compound & theory & remark & static dielectric constant \\
\hline
a-Ge$_{44}$La$_{44}$As$_{12}$ & ML-r2SCAN & a learned potential made the glass & 23.1 \\
amorphous Co72Si28 oxide & ML-r2SCAN & a learned potential made the glass & 9.6 \\
a-Si$_{43}$S$_{34}$Te$_{23}$ & ML-r2SCAN & a learned potential made the glass & 7.40 \\
amorphous 57.1SiO$_2$–23.8WO$_3$–10.1Al$_2$O$_3$–8.9B$_2$O$_3$ (mol%) & ML-r2SCAN & a learned potential made the glass & 4.98 \\
a-Ag$_{50}$Se$_{50}$ & ML-r2SCAN & a learned potential made the glass & 20.6 \\
amorphous 67.7BaO–29.7SiO$_2$–2.6La$_2$O$_3$ (mol%) & ML-r2SCAN & a learned potential made the glass & 14.5 \\
amorphous 66.7P$_2$O$_5$–33.3ZnO (mol%) & ML-r2SCAN & a learned potential made the glass & 5.53 \\
a-P$_{41}$Ge$_{21}$Te$_{29}$Se$_9$ & ML-r2SCAN & a learned potential made the glass & 19.9 \\